{"formula": "Ge₂₀H₂₀F₆O₄NPt₁₂", "sg": "No. 2", "case": "F and O on each other's sites, charge: 0", "xc": "ML-r2SCAN+rVV10", "energy to exchange two nearby atoms [eV]": 1.22}
{"formula": "Hf₂O", "sg": "No. 194", "case": "Hf and O on each other's sites, charge: 0", "xc": "ML-DFT-r2SCAN", "energy to exchange two nearby atoms [eV]": 8.95}
{"formula": "Ba₁₄Rh₁₉", "sg": "No. 167", "case": "Ba and Rh on each other's sites, charge: 0", "xc": "ML-DFT-r2SCAN", "energy to exchange two nearby atoms [eV]": 2.56}
{"formula": "Ag₂SrBiF₇", "sg": "No. 74", "case": "Bi and Sr on each other's sites, charge: 0", "xc": "ML-DFT-r2SCAN", "energy to exchange two nearby atoms [eV]": 0.22}